According to ML-DFT (r2SCAN), AgCa₂GeSi₂ in Fmmm, orthorhombic has a resistivity times mean free path of 66 ×10⁻¹⁶ Ω m². According to ML-DFT (r2SCAN), Rh₁₀HfY in Pmmm, orthorhombic has a resistivity times mean free path of 8.6 ×10⁻¹⁶ Ω m². At the ML-DFT (r2SCAN) level, Ta2CoGe3 in P6222 shows a resistivity times mean free path of 26.0 ×10⁻¹⁶ Ω m². At the ML-DFT (r2SCAN) level, Ta₂HfAs₄ in I4/mmm, tetragonal shows a resistivity times mean free path of 16.0 ×10⁻¹⁶ Ω m². At the ML-DFT (r2SCAN) level, Zn₂AuMg₃ in Cmmm, orthorhombic shows a resistivity times mean free path of 9.9 ×10⁻¹⁶ Ω m². According to ML-DFT (r2SCAN), Ir₂NbCoLa in I4̄m2, tetragonal has a resistivity times mean free path of 20.8 ×10⁻¹⁶ Ω m². At the ML-DFT (r2SCAN) level, Fe2CuAu in P4/mmm shows a resistivity times mean free path of 9.1 ×10⁻¹⁶ Ω m². According to ML-DFT (r2SCAN), Rh₂Pd₄Co₃Al₈Hf in Cmmm, orthorhombic has a resistivity times mean free path of 18.6 ×10⁻¹⁶ Ω m². According to ML-DFT (r2SCAN), Hf₄AlC₂Ga in P6̄m2, hexagonal has a resistivity times mean free path of 18.4 ×10⁻¹⁶ Ω m². At the ML-DFT (r2SCAN) level, BiPt₄BaP₂ in P4/mmm, tetragonal shows a resistivity times mean free path of 15.6 ×10⁻¹⁶ Ω m². According to ML-DFT (r2SCAN), TbVAg2Pt5W in F-43m has a resistivity times mean free path of 24.5 ×10⁻¹⁶ Ω m². At the ML-DFT (r2SCAN) level, In₅Zr₄Sc in P4/mmm, tetragonal shows a resistivity times mean free path of 14.3 ×10⁻¹⁶ Ω m². At the ML-r2SCAN+rVV10 level, Bi₅Pd₂Ba₄ in P2/m, monoclinic shows a resistivity times mean free path of 36.1 ×10⁻¹⁶ Ω m². According to ML-r2SCAN+rVV10, Bi₄Sr₂Mg₃ in C2/m, monoclinic has a resistivity times mean free path of 50.1 ×10⁻¹⁶ Ω m². At the ML-DFT (r2SCAN) level, CuLaBO in P4/nmm, tetragonal shows a resistivity times mean free path of 17.0 ×10⁻¹⁶ Ω m². At the ML-DFT (r2SCAN) level, Se₂Pd₈Sb in Amm2, orthorhombic shows a resistivity times mean free path of 18.2 ×10⁻¹⁶ Ω m². At the ML-DFT (r2SCAN) level, La6Mg5Zr9Rh14 in P-3m1 shows a resistivity times mean free path of 25.8 ×10⁻¹⁶ Ω m². According to ML-DFT (r2SCAN), AgAu6Ca6 in P6/mmm has a resistivity times mean free path of 18.5 ×10⁻¹⁶ Ω m². At the ML-DFT (r2SCAN) level, Fe₂₂WB₆ in F4̄3m, cubic shows a resistivity times mean free path of 19.5 ×10⁻¹⁶ Ω m². At the ML-DFT (r2SCAN) level, FeTmSi₃ in P6₃/mmc, hexagonal shows a resistivity times mean free path of 25.4 ×10⁻¹⁶ Ω m². According to ML-DFT (r2SCAN), CuSmBN in P4/nmm, tetragonal has a resistivity times mean free path of 13.0 ×10⁻¹⁶ Ω m². According to ML-DFT (r2SCAN), Ga₂Ag₂Ti in R3̄m, rhombohedral has a resistivity times mean free path of 15.6 ×10⁻¹⁶ Ω m². According to ML-DFT (r2SCAN), NiCoTbSi in F4̄3m, cubic has a resistivity times mean free path of 21.2 ×10⁻¹⁶ Ω m². According to ML-DFT (r2SCAN), Sc2PdGa3 in P63/mmc has a resistivity times mean free path of 18.7 ×10⁻¹⁶ Ω m². At the ML-DFT (r2SCAN) level, YGa11 in I41/amd shows a resistivity times mean free path of 14.6 ×10⁻¹⁶ Ω m². According to ML-DFT (r2SCAN), Sr2PtAuSn4 in Amm2 has a resistivity times mean free path of 20.5 ×10⁻¹⁶ Ω m². At the ML-r2SCAN+rVV10 level, CuPtLa₄ in P2/m, monoclinic shows a resistivity times mean free path of 20.7 ×10⁻¹⁶ Ω m². According to ML-DFT (r2SCAN), La2Ir5Zn5 in Pmmm has a resistivity times mean free path of 14.4 ×10⁻¹⁶ Ω m². At the ML-DFT (r2SCAN) level, In₃MgBa₃ in C2/m, monoclinic shows a resistivity times mean free path of 36.2 ×10⁻¹⁶ Ω m². At the ML-DFT (r2SCAN) level, RhScSb in F4̄3m, cubic shows a resistivity times mean free path of 11.4 ×10⁻¹⁶ Ω m². At the ML-DFT (r2SCAN) level, Ga₃ZnCu₄Pr₂ in C2, monoclinic shows a resistivity times mean free path of 13.8 ×10⁻¹⁶ Ω m². According to ML-DFT (r2SCAN), Cr3InFe2Ni3W3 in P1 has a resistivity times mean free path of 27.2 ×10⁻¹⁶ Ω m².